Estimates, from a fitted model

Columns: ML-estimated thermal conductivity [W m⁻¹ K⁻¹]; ML-estimated volume per atom [Å³]; ML-estimated Debye temperature [kelvin]; ML-estimated bulk modulus B [GPa]; ML-estimated shear modulus G [GPa]
Rb₂ZrWO₆, 3.9, 14.36, 445, 138, 80
Cs₃ZnCl₄NO₃, 0.59, 27.0, 145, 15.2, 6.3
InSiS₃, 1.6, 22.2, 248, 36.0, 19
Nb₀.₉₇₂₅Yb₀.₀₂₇₅, 36, 18.33, 262, 169, 35
Li₂Y₀.₉₂Ho₀.₀₈DyF₈, 3.8, 12.05, 394, 82, 36
TeAsCl₉, 0.74, 28.8, 149, 10.0, 5.3
PdMgBi [F-43m, no. 216], 45, 21.9, 217, 80, 26
ZrCuIn, 16, 18.84, 329, 103, 59
RuSe₀.₀₉₈S₁.₈₆₂ [Pa-3, no. 205], 15, 14.83, 531, 187, 130
TmFe₂Bi₄, 4.3, 23.5, 169, 69, 27
KRbS, 1.6, 34.2, 201, 20.4, 9
LaNa₀.₀₁₆Cu₀.₃₈₄Te₂, 0.9, 30.0, 212, 53, 26
Ba2Be2Sn2GeAs6, 1.8, 25.2, 268, 52, 31
Eu₀.₁₂Pb₀.₈₈Se [Fm-3m, no. 225], 1.0, 29.0, 169, 51, 26
Al₀.₃₃B₀.₆₇N, 39, 7.92, 1263, 266, 200
CrTiTe3, 1.3, 24.7, 223, 41.7, 25
Ho0.9Rh0.1NiBi, 2.7, 21.2, 248, 98, 48
Sr₄YB₃O₁₀, 1.6, 13.62, 428, 79, 40
TiPb₀.₀₉₆N₀.₈₆₄, 13, 10.84, 638, 229, 140
Sr₀.₄Eu₀.₆Ni₂P₄, 3.5, 16.07, 392, 108, 60
DyH₂O₂F, 2.2, 9.73, 407, 87, 41
AgBi₂Zr₆, 9, 22.8, 256, 101, 52
Li₂La₂HgTe₈O₂₁, 0.9, 15.78, 254, 45.6, 22
FeAg₂GeSe₄, 0.55, 24.2, 190, 52, 16
ScOI, 4.0, 22.6, 247, 39.8, 24
Sc0.4Yb1.6Ge2O7 [C2/m], 3.6, 12.65, 454, 150, 63
KTbSi₃GeSe₁₀, 0.70, 27.0, 197, 25.8, 14
ZnSnP₁.₇As₀.₃, 3.5, 22.9, 340, 69, 39
BaIn₂S₆Se, 0.76, 25.2, 219, 32.8, 18
BaC₆Cl₈, 1.3, 21.9, 178, 13.0, 5.5
Cs₃Bi₂Br₃I₆, 0.20, 44.0, 111, 12.3, 6.8
Lu₃V₃Ga₂Mo₃O₂₄, 2.5, 13.65, 351, 88, 36